Surrogate-model predictions

## tetragonal KN3 (112) with a zircon-type TaBO4 (110) overlayer
surrogate r²SCAN+rVV10 results
work per unit area to separate the interface into two free surfaces: 0.8 J/m²

## NaCl-type InTe (111) with a body-centered cubic K (111) overlayer
surrogate r²SCAN+rVV10 results
work per unit area to separate the interface into two free surfaces: 1.2 J/m²

## apatite Ca5P3O12F (10-11) with an orthorhombic Mo2C (010) overlayer
surrogate r²SCAN+rVV10 results
remark: this method failed a lab check: work of separation
work per unit area to separate the interface into two free surfaces: 1.3 J/m²

## chalcopyrite MgGeP2 (100) with a pyrite CoS2 (100) overlayer
surrogate r²SCAN+rVV10 results
remark: this method failed a lab check: work of separation
work per unit area to separate the interface into two free surfaces: 0.9 J/m²